Surrogate-model predictions

alpha-GaN, Ba_Ga-C_N complex
functional: ML-estimated HSE06
remark: shallow levels aren't counted
-1/-2 level, VBM-referenced: 2.51 eV

m-ZrO2, C_Zr-Si_Zr complex
functional: ML-predicted HSE06
remark: shallow levels aren't counted
thermodynamic charge transition level (+2/+1) from the valence band: 0.6 eV